{"compound": "Cr3Cu2Ge4 (chromium copper germanide)", "space_group": "C2/m, No. 12", "method": "ML-DFT (r2SCAN)", "smallest eigenvalue of the unscreened plasma frequency tensor [eV]": 1.8}